Estimated by a model fitted to DFT

According to ML-predicted r2SCAN, interstitial Re atoms carrying total charge +3 in SiC (4H) has a migration barrier of 2.46 eV.
At the ML-estimated HSE06 level, a single Re atom replacing Hf paired with Ti at a site normally held by Hf at nearest-neighbour distance in monoclinic HfO2 [P21/c] (remark: shallow levels aren't counted) shows a E_C − ε(0/-1) of 1.79 eV.
At the ML-estimated HSE06 level, the Ag_Ga-V_N complex in alpha-GaN (remark: shallow levels aren't counted) shows a transition level below conduction band (0/-1) of 1.79 eV.